zirconia with an AlSn overlayer, interfacial oxygen 4.5 nm⁻² by ML-r2SCAN meta-GGA (remark: a learned potential made the glass; this method failed a lab check) -> effective gate work function φ_m,eff 3.72 eV
hafnium oxide with a largely disordered CaPt overlayer by ML-r2SCAN meta-GGA (remark: a learned potential made the glass; this method failed a lab check) -> effective gate work function φ_m,eff 3.49 eV
hafnium oxide with a Nb₃La overlayer by ML-r2SCAN meta-GGA (remark: a learned potential made the glass; this method failed a lab check) -> effective gate work function φ_m,eff 3.33 eV
zirconia with a W₃Ta overlayer, interfacial oxygen 2 nm⁻² by ML-r2SCAN meta-GGA (remark: a learned potential made the glass; this method failed a lab check) -> effective gate work function φ_m,eff 4.01 eV
zirconia with an YZr overlayer by ML-r2SCAN meta-GGA (remark: a learned potential made the glass; this method failed a lab check) -> effective gate work function φ_m,eff 3.60 eV
hafnium oxide with a crystalline triniobium aluminide overlayer by ML-r2SCAN meta-GGA (remark: a learned potential made the glass; this method failed a lab check) -> effective gate work function φ_m,eff 3.76 eV
hafnium silicate with a Nb₃Lu overlayer, interfacial oxygen 7 nm⁻² by ML-r2SCAN meta-GGA (remark: a learned potential made the glass; this method failed a lab check) -> effective gate work function φ_m,eff 3.85 eV
Cd3Sr on amorphous HfO2 by ML-r2SCAN meta-GGA (remark: a learned potential made the glass; this method failed a lab check) -> effective gate work function φ_m,eff 3.32 eV